Surrogate-model predictions

Q: What does ML-DFT-HSE06 give for Ta on the Hf site complexed with Si on the O site (TaHf–SiO) in ferroelectric orthorhombic hafnium(IV) oxide (remark: shallow levels aren't counted)?
A: The transition level above valence band (-1/-2) is 5.19 eV.

Task: estimate the ML-estimated DFT-HSE06 result for Fe at an interstitial site complexed with Ti on the Al site (Fe<sub>i</sub>–Ti<sub>Al</sub>) in sapphire (aluminum(III) oxide) (remark: shallow levels aren't counted).
Answer: transition level above valence band (+1/0) 4.84 eV

Q: What does ML-DFT-HSE06 give for H at an interstitial site complexed with Fe at an interstitial site (H<sub>i</sub>–Fe<sub>i</sub>) in anatase titanium(IV) oxide (I4<sub>1</sub>/amd) (remark: shallow levels aren't counted)?
A: The transition level above valence band (+3/+2) is 2.29 eV.

Task: estimate the surrogate DFT-HSE06 result for Be at an interstitial site complexed with Na on the B site (Be<sub>i</sub>–Na<sub>B</sub>) in BN (boron nitride) (F-43m) (remark: shallow levels aren't counted).
Answer: transition level below conduction band (+1/0) 4.63 eV

Q: What does estimated DFT-r2SCAN give for Ta migration by the interstitial mechanism in YF3 (Pnma) (orthorhombic, charge +3)?
A: The migration barrier is 1.91 eV.

Task: estimate the surrogate DFT-HSE06 result for diffusion of interstitial Be in WS<sub>2</sub> (tungsten(IV) sulfide) (P6<sub>3</sub>/mmc) (bulk 2H, 2+ charge state).
Answer: migration barrier 0.67 eV

Task: estimate the ML-predicted DFT-HSE06 result for Na on Ga's site next to interstitial Co in wurtzite GaN (P63mc).
Answer: binding energy (positive if they attract) (between neutral defects) 5.57 eV

Q: What does ML-predicted DFT-HSE06 give for K on Ga's site next to O on As's site in zinc-blende GaAs (F-43m) (remark: shallow levels aren't counted)?
A: The transition level above valence band (+1/0) is 0.15 eV.

Q: What does surrogate DFT-HSE06 give for a Sn-site vacancy complexed with P on the Sn site (VSn–PSn) in tetragonal rutile tin(IV) oxide?
A: The binding energy (positive if they attract) (P_Sn(+1) + v_Sn(0) → P_Sn–v_Sn(+1)) is 1.27 eV.

Task: estimate the ML-predicted DFT-HSE06 result for K on the La site complexed with Hf on the La site (KLa–HfLa) in hexagonal lanthanum sesquioxide.
Answer: binding energy (positive if they attract) (between neutral defects) 4.25 eV

Task: estimate the ML-DFT-HSE06 result for In on Hf's site next to Sc on Hf's site in HfZrO4 (Pc) (an ordered alloy).
Answer: binding energy (positive if they attract) (In_Hf(0) + Sc_Hf(0) → In_Hf–Sc_Hf(0)) 0.85 eV

Task: estimate the ML-estimated DFT-r2SCAN result for P migration by the interstitial mechanism in Y2O3 (Ia-3) (bixbyite, charge +5).
Answer: migration barrier 2.98 eV

Task: estimate the surrogate DFT-HSE06 result for a substitutional Pd impurity complexed with a substitutional P impurity (PdSi–PSi) in Si (elemental silicon).
Answer: binding energy (positive if they attract) (P_Si(+1) + Pd_Si(-1) + e⁻ → P_Si–Pd_Si(-1)) 0.98 eV

Q: What does estimated DFT-HSE06 give for Be at an interstitial site complexed with a substitutional F impurity (Be<sub>i</sub>–F<sub>C</sub>) in diamond (carbon) (remark: shallow levels aren't counted)?
A: The transition level below conduction band (0/-1) is 2.3 eV.

Task: estimate the surrogate DFT-HSE06 result for P on Si's site next to a vacancy of C in 4H-SiC (P63mc).
Answer: binding energy (positive if they attract) (between neutral defects) 2.41 eV

Q: What does estimated DFT-HSE06 give for K on the Cu site complexed with As on the O site (KCu–AsO) in Cu<sub>2</sub>O (red copper oxide) (Pn-3m)?
A: The binding energy (positive if they attract) (As_O(+1) + K_Cu(0) + 2 h⁺ → As_O–K_Cu(+3)) is 0.96 eV.

Task: estimate the surrogate DFT-HSE06 result for Co at an interstitial site complexed with Ge on the Zr site (Co<sub>i</sub>–Ge<sub>Zr</sub>) in m-zirconium(IV) oxide.
Answer: binding energy (positive if they attract) (Ge_Zr(0) + Co_i(+2) → Ge_Zr–Co_i(+2)) 0.61 eV

Task: estimate the ML-predicted DFT-HSE06 result for C on the Ga site complexed with B on the Ga site (CGa–BGa) in beta-gallium sesquioxide (remark: shallow levels aren't counted).
Answer: transition level above valence band (+2/+1) 0.83 eV

Q: What does estimated DFT-HSE06 give for interstitial Mn next to interstitial vanadium (V, which isn't a vacancy) in zinc-blende SiGe (F-43m) (an ordered alloy) (remark: shallow levels aren't counted)?
A: The transition level above valence band (+1/0) is 0.74 eV.

Q: What does estimated DFT-HSE06 give for Mo on Al's site next to interstitial H in wurtzite AlN (P63mc)?
A: The binding energy (positive if they attract) (Mo_Al(+1) + H_i(+1) → Mo_Al–H_i(+2)) is -0.09 eV.

Task: estimate the ML-predicted DFT-HSE06 result for Cl on S's site next to Sn on Mo's site in 2H-MoS2 (P63/mmc).
Answer: binding energy (positive if they attract) (between neutral defects) 1.51 eV

Q: What does ML-DFT-HSE06 give for S on the O site complexed with P on the O site (SO–PO) in hexagonal germanium(IV) oxide?
A: The binding energy (positive if they attract) (P_O(+1) + S_O(+2) → P_O–S_O(+3)) is 1.18 eV.

Task: estimate the estimated DFT-HSE06 result for migration of the O<sub>Te</sub>–V<sub>Te</sub> pair in ZnTe (zinc telluride) (4+ charge state).
Answer: migration barrier 1.27 eV

Q: What does ML-estimated DFT-HSE06 give for migration of the La<sub>Zn</sub>–V<sub>Zn</sub> pair in ZnSe (zinc monoselenide) (1- charge state)?
A: The migration barrier is 1.85 eV.